Estimated by a model fitted to DFT

orthorhombic SiS2 (010) on a rhombohedral RbLuO2 (0001) substrate by ML-predicted r2SCAN+rVV10 -> work of separation (WoS) 0.19 J/m2
cubic Sc3InN (110) on a tetragonal SnO2 (101) substrate by ML-predicted r2SCAN+rVV10 (remark: this method failed a lab check: work of separation) -> work of separation (WoS) 4 J/m2
tetragonal PbTiO3 (100) on a rhombohedral KLuS2 (10-14) substrate by ML-predicted r2SCAN+rVV10 -> work of separation (WoS) 1.56 J/m2
cubic BaZrO3 (100) on a cubic Si (110) substrate by ML-predicted r2SCAN+rVV10 -> work of separation (WoS) 1.14 J/m2
tetragonal Sn (100) on an orthorhombic SrZnO2 (001) substrate by ML-predicted r2SCAN+rVV10 (remark: this method failed a lab check: work of separation) -> work of separation (WoS) 1.26 J/m2
monoclinic Ta2Se3 (10-1) on a cubic GaSb (110) substrate by ML-predicted r2SCAN+rVV10 (remark: this method failed a lab check: work of separation) -> work of separation (WoS) 0.27 J/m2
P-62m TaN(11-20) on Fm-3m Ca(100) by ML-predicted r2SCAN+rVV10 -> work of separation (WoS) 2.65 J/m2
I4/mmm NbGa3(101) on Fd-3m LaRh2(111) by ML-predicted r2SCAN+rVV10 -> work of separation (WoS) 3.22 J/m2
hexagonal Ru (0001) on a hexagonal AuSn (10-11) substrate by ML-predicted r2SCAN+rVV10 -> work of separation (WoS) 2.87 J/m2
cubic PtP2 (110) on a cubic GaAs (110) substrate by ML-predicted r2SCAN+rVV10 -> work of separation (WoS) 1.75 J/m2
interface between Cu3Au (111) and ZrC (110) by ML-predicted r2SCAN+rVV10 (remark: this method has passed no lab check, and failed one on pairs that react) -> interfacial cleavage energy 3.52 J/m2
hexagonal ZrNi3 (0001) on an orthorhombic Ni3B (010) substrate by ML-predicted r2SCAN+rVV10 -> work of separation (WoS) 4.72 J/m2
P2/c InTaO4(11-1) on Pna21 CdP2(100) by ML-predicted r2SCAN+rVV10 -> work of separation (WoS) 0.51 J/m2
hexagonal Ru (10-11) on a bcc Na (110) substrate by ML-predicted r2SCAN+rVV10 -> work of separation (WoS) 1.67 J/m2
I4/m Ti5Te4(110) on P42/mnm Ti2N(110) by ML-predicted r2SCAN+rVV10 -> work of separation (WoS) 2.15 J/m2
rhombohedral Sb2Te3 (0001) on a cubic Mg2Sn (111) substrate by ML-predicted r2SCAN+rVV10 -> work of separation (WoS) 0.5 J/m2
rock-salt InTe (100) on a scheelite-type HfGeO4 (001) substrate by ML-predicted r2SCAN+rVV10 (remark: this method failed a lab check: work of separation) -> work of separation (WoS) 0.36 J/m2
B2 YAg (110) on a tetragonal CuAu (001) substrate by ML-predicted r2SCAN+rVV10 -> work of separation (WoS) 3.06 J/m2
Fm-3m VN(100) on Pm-3m PrB6(111) by ML-predicted r2SCAN+rVV10 -> work of separation (WoS) 1.37 J/m2
trigonal BaMg2Bi2 (0001) on a layered LiNbO2 (0001) substrate by ML-predicted r2SCAN+rVV10 -> work of separation (WoS) 0.6 J/m2
Fm-3m Ir(100) on P43212 SiO2(101) by ML-predicted r2SCAN+rVV10 (remark: this method failed a lab check: work of separation) -> work of separation (WoS) 2.01 J/m2
orthorhombic SrSn (001) on a hexagonal LiO (10-10) substrate by ML-predicted r2SCAN+rVV10 (remark: this method failed a lab check: work of separation) -> work of separation (WoS) 0.7 J/m2
rock-salt NdTe (100) on a rhombohedral Sb2Te3 (0001) substrate by ML-predicted r2SCAN+rVV10 (remark: this method failed a lab check: work of separation) -> work of separation (WoS) 0.6 J/m2
tetragonal SnO2 (110) on an orthorhombic BaZnOS (110) substrate by ML-predicted r2SCAN+rVV10 -> work of separation (WoS) 2.1 J/m2